Surrogate-model predictions

3C-SiC, nearest-neighbor pair of a V_C vacancy and substitutional Cl on the C sublattice by ML-estimated HSE06 (remark: shallow levels aren't counted) -> E(+1/0) − E_VBM 2.21 eV